A fitted model's guesses for possibly hypothetical materials (not calculations):

When Ba₃Tb₄O₉ (barium terbium oxide) (R32, rhombohedral) is calculated with ML-r²SCAN, the hole Frohlich coupling is 6.
When AgInSe2 (I-42d) is calculated with ML-r2SCAN+rVV10 and r2SCAN, the hole Frohlich coupling is 0.5.
We ran ML-r²SCAN on Al1 Na1 O4 Si1 (P-1, triclinic) and found that its hole Frohlich coupling is 9.
When Be6 Br2 In2 S1 Se7 (C2, monoclinic) is calculated with ML-r2SCAN+rVV10 and r2SCAN, the hole Frohlich coupling is 1.2.
We ran ML-r²SCAN on RaSnO₃ (radium tin oxide) (Pm-3m, cubic) and found that its hole Frohlich coupling is 4.
We ran ML-r2SCAN+rVV10 and r2SCAN on Ge3 La2 Se4 Sn4 Te6 (P-1, triclinic) and found that its hole Frohlich coupling is 0.8.
When Na2CaSi3O8 (P21) is calculated with ML-r²SCAN, the hole Frohlich coupling is 13.
We ran ML-r2SCAN+rVV10 and r2SCAN on SnTiS₆ (tin titanium sulfide) (Pm, monoclinic) and found that its hole Frohlich coupling is 0.9.